SrAu2Sb2 (#11); ML-r2SCAN+rVV10; rms band velocity at the Fermi level 6.87 ×10⁵ m/s
Ra2LaPaO6 (C2/m); ML-HSE06; predicted minimum direct band gap with spin-orbit coupling 5.01 eV
Fe3PoTe3Se (#82), (3 0 1) slab, from the bulk band edges; ML-r2SCAN+rVV10; conduction band minimum below the vacuum level 4.75 eV
Ta2Zn3Ni (R-3m); ML-r2SCAN; lowest plasmon energy 17.7 eV